MgAu₇ (I4/mmm) by ML-r²SCAN -> interband ε2 (1.25 eV) 10.9
ScCuNi₂Pt₈ (P321) by ML-r²SCAN -> interband ε2 (1.25 eV) 44.8
PbMo₆O₈ (R-3) by ML-r²SCAN -> interband ε2 (1.25 eV) 5.11
Ta₁₁Ga₉Fe₆Ir₇Pd₁₂ (P-4m2) by ML-r²SCAN -> interband ε2 (1.25 eV) 27.3
Sr2Mn5C3 (P4/mbm) by ML-r²SCAN -> interband ε2 (1.25 eV) 18.0
BiPdSi₁₁ (C2/m) by ML-r²SCAN -> interband ε2 (1.25 eV) 14.6
BiPtTe (Pmn2₁) by ML-r²SCAN -> interband ε2 (1.25 eV) 19.3
ErAgPb (P2) by ML-r²SCAN -> interband ε2 (1.25 eV) 27.2
RuNi₂Rh (I-4m2) by ML-r²SCAN -> interband ε2 (1.25 eV) 74
Mg₆PdSi (I4/mmm) by ML-r²SCAN -> interband ε2 (1.25 eV) 44.3
Pd₄CuCa₃ (Pm) by ML-r²SCAN -> interband ε2 (1.25 eV) 21.4
LaPd₂Zn₂ (P4/mmm) by ML-r²SCAN -> interband ε2 (1.25 eV) 24.0
CeRhAl (P-62m) by ML-r²SCAN -> interband ε2 (1.25 eV) 32.3
SrN (P6₃/mmc) by ML-r²SCAN -> interband ε2 (1.25 eV) 3.02
TiNb₂In (P4/mmm) by ML-r²SCAN -> interband ε2 (1.25 eV) 35.5
Ti₄CuC₂S (P-6m2) by ML-r²SCAN -> interband ε2 (1.25 eV) 25.8